Estimated by a model fitted to DFT

estimated hybrid DFT (HSE06) gives the arsenic-strontium pair (As_{Hf}–Sr_{Hf}) in HfO2 (No. 29) a binding energy (positive if they attract) (As_Hf(-1) + Sr_Hf(-2) → As_Hf–Sr_Hf(-3)) of 0.09 eV.
ML-hybrid DFT (HSE06) predicts that the yttrium-vacancy pair (Y_{Si}–V_{O}) in low quartz (SiO2) (remark: shallow levels aren't counted) has a transition level above valence band (+1/-1) of 4.46 eV.
estimated hybrid DFT (HSE06) predicts that the titanium-oxygen pair (Ti_{Sn}–O_{i}) in alpha-SnO (No. 129) has a binding energy (positive if they attract) (Ti_Sn(0) + O_i(0) → Ti_Sn–O_i(0)) of 0.46 eV.
estimated hybrid DFT (HSE06) gives Sn on Ga's site next to Te on O's site in β-Ga2O3 (C2/m) a binding energy (positive if they attract) (Sn_Ga(+1) + Te_O(+2) → Sn_Ga–Te_O(+3)) of -0.98 eV.
ML-predicted hybrid DFT (HSE06) predicts that the lutetium-titanium pair (Lu_{Si}–Ti_{Hf}) in hafnon (HfSiO4) (remark: shallow levels aren't counted) has a transition level above valence band (+2/+1) of 0.14 eV.
ML-estimated hybrid DFT (HSE06) predicts that Mn on B's site next to a vacancy of B in cubic BAs (F-43m) (remark: shallow levels aren't counted) has a transition level above valence band (+1/0) of 0.06 eV.
estimated hybrid DFT (HSE06) gives the magnesium-tin pair (Mg_{Si}–Sn_{C}) in 4H-SiC (No. 186) (remark: shallow levels aren't counted) a transition level above valence band (+1/0) of 0.66 eV.
estimated hybrid DFT (HSE06) predicts that bromine hopping between interstitial positions in Cu2O (No. 224) (cuprite, q = +3) has a migration barrier of 0.86 eV.
ML-hybrid DFT (HSE06) predicts that Cl on O's site next to interstitial Fe in theta-Al2O3 (C2/m) (remark: shallow levels aren't counted) has a transition level above valence band (+1/-1) of 6.15 eV.
ML-predicted DFT (r2SCAN) predicts that migration of the B_{Al}–V_{Al} pair in Al (No. 225) (fcc) has a migration barrier of 1.21 eV.
ML-predicted hybrid DFT (HSE06) predicts that As on Ge's site next to Zn on Ge's site in diamond-cubic Ge (Fd-3m) has a binding energy (positive if they attract) (As_Ge(+1) + Zn_Ge(-2) → As_Ge–Zn_Ge(-1)) of 0.87 eV.
ML-estimated hybrid DFT (HSE06) predicts that the silver-boron pair (Ag_{Al}–B_{Al}) in w-AlN has a binding energy (positive if they attract) (Fermi level at the conduction band's bottom) of 0.36 eV.
ML-hybrid DFT (HSE06) gives the cadmium-manganese pair (Cd_{In}–Mn_{In}) in zinc-blende InP a binding energy (positive if they attract) (between neutral defects) of 0.59 eV.
estimated DFT (r2SCAN) gives Nb migration by the interstitial mechanism in Si3N4 (P63/m) (β-phase, charge +2) a migration barrier of 1.23 eV.
ML-DFT (r2SCAN) gives ruthenium hopping between interstitial positions in TiO2 (No. 136) (rutile, q = +3) a migration barrier of 2.31 eV.
ML-hybrid DFT (HSE06) predicts that the beryllium-chromium pair (Be_{i}–Cr_{i}) in wurtzite ZnO has a binding energy (positive if they attract) (Be_i(+2) + Cr_i(+2) → Be_i–Cr_i(+4)) of -1.4 eV.
estimated DFT (r2SCAN) predicts that migration of the I_{P}–V_{P} pair in GaP (No. 216) (zinc-blende, q = +3) has a migration barrier of 2.84 eV.
surrogate DFT (r2SCAN) gives Ti migration by the interstitial mechanism in CdTe (F-43m) (zinc-blende, charge +1) a migration barrier of 1.03 eV.
surrogate hybrid DFT (HSE06) predicts that the gallium-sodium pair (Ga_{N}–Na_{B}) in BN (No. 216) has a binding energy (positive if they attract) (Ga_N(+2) + Na_B(+1) → Ga_N–Na_B(+3)) of 5.66 eV.
ML-hybrid DFT (HSE06) gives the sodium-zinc pair (Na_{Zr}–Zn_{Zr}) in ordered Hf0.5Zr0.5O2 (No. 7) (chemically ordered alloy) a binding energy (positive if they attract) (Na_Zr(-1) + Zn_Zr(-1) → Na_Zr–Zn_Zr(-2)) of 0.93 eV.
surrogate hybrid DFT (HSE06) gives the vacancy-beryllium pair (V_{Ge}–Be_{i}) in argutite (GeO2) a binding energy (positive if they attract) (v_Ge(-1) + Be_i(+2) → v_Ge–Be_i(+1)) of 3.32 eV.
surrogate hybrid DFT (HSE06) predicts that the magnesium-silicon pair (Mg_{Ga}–Si_{N}) in wurtzite GaN has a binding energy (positive if they attract) (Mg_Ga(-1) + Si_N(0) → Mg_Ga–Si_N(-1)) of 0.09 eV.
ML-estimated hybrid DFT (HSE06) predicts that the sulfur-fluorine pair (S_{C}–F_{i}) in diamond (C) has a binding energy (positive if they attract) (between neutral defects) of 5.6 eV.
surrogate DFT (r2SCAN) gives arsenic hopping between interstitial positions in Si2N2O (No. 36) (orthorhombic, q = +3) a migration barrier of 0.99 eV.
ML-estimated hybrid DFT (HSE06) predicts that the hafnium-manganese pair (Hf_{Zr}–Mn_{i}) in m-ZrO2 (remark: shallow levels aren't counted) has a transition level below conduction band (+4/+3) of 3.94 eV.
ML-estimated hybrid DFT (HSE06) gives the tungsten-zirconium pair (W_{Zn}–Zr_{Zn}) in zinc-blende ZnSe (No. 216) a binding energy (positive if they attract) (W_Zn(+2) + Zr_Zn(+2) → W_Zn–Zr_Zn(+4)) of -1.21 eV.
surrogate hybrid DFT (HSE06) gives the iron-niobium pair (Fe_{In}–Nb_{Ga}) in ZnGaInO4 (No. 10) (chemically ordered alloy) a binding energy (positive if they attract) (between neutral defects) of 1.19 eV.
surrogate hybrid DFT (HSE06) predicts that the zirconium-lithium pair (Zr_{Mg}–Li_{i}) in MgO (No. 225) has a binding energy (positive if they attract) (Fermi level at the valence band's top) of -0.87 eV.
ML-hybrid DFT (HSE06) gives the gold-chlorine pair (Au_{Si}–Cl_{i}) in diamond cubic Si (remark: shallow levels aren't counted) a transition level above valence band (+2/+1) of 0.01 eV.
ML-hybrid DFT (HSE06) predicts that carbon on the silicon site adjacent to vanadium in an interstitial position in zinc-blende Si0.5Ge0.5 (No. 216) (chemically ordered alloy) has a binding energy (positive if they attract) (between neutral defects) of 0.45 eV.
ML-hybrid DFT (HSE06) gives tungsten hopping between interstitial positions in YOF (No. 166) (rhombohedral, q = +6) a migration barrier of 2.59 eV.
surrogate DFT (r2SCAN) gives Ti migration by the interstitial mechanism in Y2O3 (Ia-3) (bixbyite, charge 0) a migration barrier of 1.56 eV.